InP/In0.4375Al0.375Ga0.1875P on GaAs(001) by ML-HSE06+SOC (remark: this method failed a lab check) → ΔEc (second layer relative to the first layer) 0.4 eV
junction between GaP and Al₀.₄₃₇₅Ga₀.₅₆₂₅As₀.₇₅Sb₀.₂₅, coherently strained to (110)-oriented GaAs by ML-HSE06+SOC (remark: this method failed a lab check) → ΔEc (second layer relative to the first layer) 0.1 eV